Surrogate-model predictions for materials that may not exist (not simulated directly):

With ML-r2SCAN+rVV10, we obtain for a-Te0.43Sb0.4As0.17 (remark: a learned potential made the glass) a modulus of elasticity of 23.1 GPa.
With ML-HSE06 + spin-orbit coupling, we obtain for Al0.625Ga0.375Sb/AlAs on AlP(110) (remark: this method failed a lab check) a conduction band lineup (AlAs measured from Al0.625Ga0.375Sb) of 0.28 eV.
Calculations on BaLu2O4 [Cmcm, orthorhombic] with ML-DFT (r2SCAN) yield a static dielectric constant ε_0 of 19.4.
Calculations on the interface of GeSn (Sn content 12.5%) with gallium arsenide grown on Ge0.9Sn0.1(110) with ML-HSE06 + spin-orbit coupling (remark: this method failed a lab check) yield a valence band lineup (Ge0.875Sn0.125 measured from GaAs) of 0.68 eV.
Calculations on a-Te0.51Si0.31Ge0.18 with ML-r2SCAN+rVV10 (remark: a learned potential made the glass) yield a mass per unit volume of 4.55 g/cm^3.
Calculations on the (100) facet of Ti2Pd5Ge3 [Cmc21, orthorhombic] with ML-DFT (r2SCAN) yield a work function Φ of 4.60 eV.
With ML-r2SCAN+rVV10, we obtain for tetragonal strontium molybdate (112)/cubic ThNiSn(110) (remark: this method failed a lab check) an interface separation energy of 1.37 J/m^2.
With ML-DFT (r2SCAN), we obtain for V_Rh[0] in Rh3Ga7 [Im-3m, cubic] (rhodium-rich environment) a formation enthalpy of 2.01 eV.
With ML-DFT (r2SCAN), we obtain for the (0001) facet of PtAl3 [P63/mmc, hexagonal] a work function Φ of 4.13 eV.
Calculations on the interface of In0.5625Ga0.4375As0.8125Sb0.1875 with InAlAs (In content 43.75%) grown on InP(001) with ML-HSE06 + spin-orbit coupling (remark: this method failed a lab check) yield a conduction band lineup (In0.4375Al0.5625As measured from In0.5625Ga0.4375As0.8125Sb0.1875) of 0.58 eV.
Calculations on Mg7Sn5 [C2/m, monoclinic] with ML-r2SCAN, from the Fermi surface yield an average plasma frequency ω_p of 4.76 eV.
With ML-r2SCAN+rVV10 with HSE06 band edges, we obtain for gold(001) on rock salt-structured barium oxide (001) a barrier height Φ_Bn of 2.30 eV.
With ML-r2SCAN+rVV10, we obtain for nickel monoaluminide (110) on rock salt-structured zirconium carbide (001) (remark: this method failed a lab check) a work of interfacial separation per unit area of 2.32 J/m^2.
With ML-DFT (r2SCAN), we obtain for Ba and Al on each other's sites in BaAlO(BO3) [Cccm] (charge: 0) a site-exchange energy for two neighboring atoms of 5.17 eV.
With ML-DFT (r2SCAN), we obtain for the (110) facet of CaAgSi [P213, cubic] a work function Φ of 2.92 eV.
Calculations on Mn2BiSb [Pmmn, orthorhombic] with ML-DFT (r2SCAN) yield a predicted bandgap of 0.00 eV.
With ML-r2SCAN+rVV10, we obtain for SrBe4O5 [C2, monoclinic] a static dielectric constant ε_0 of 9.5.
Calculations on Mo2Si [P4/nmm, tetragonal] with ML-DFT (r2SCAN) yield an unscreened plasma frequency of 4.02 eV.
Calculations on Sr2Cd3CuO6 [R3] with ML-r2SCAN+U yield a G-modulus of 39.8 GPa.
Calculations on a monoclinic praseodymium niobate (22-1)/cubic strontium fluoride (111) junction with ML-r2SCAN+rVV10 with HSE06 band edges (remark: 4f levels left out) yield a valence band lineup (PrNbO4 measured from SrF2) of 2.46 eV.
Calculations on Li on Zn's site in MgZnBeS3 [Cc] with ML-hybrid DFT (HSE06) (remark: further charges may be stable) yield a (0/1-) CTL above the VBM of 0.48 eV.
Calculations on tantalum(110) on rutile-structured zinc fluoride (110) with ML-r2SCAN+rVV10 (remark: this method failed a lab check) yield a work of interfacial separation per unit area of 1.40 J/m^2.
Calculations on Cs12AgSe2Br2Cl13 [P-1] with ML-hybrid DFT (HSE06) yield a predicted bandgap of 2.50 eV.
With ML-hybrid DFT (HSE06), we obtain for Ba7MgGa32O56 [C2, monoclinic] a predicted bandgap of 4.34 eV.